Task: estimate the ML-r2SCAN+rVV10 result for ordered LaAl0.25Ga0.75Se3 (Pmm2) (at a temperature of 300 K).
Answer: κ_L (isotopically pure) 1.1 W m-1 K-1

Task: estimate the ML-r²SCAN result for Ra3Cu2BiO5F3 (P-1) (at 300 K).
Answer: κ_L (isotopically pure) 1.6 W m-1 K-1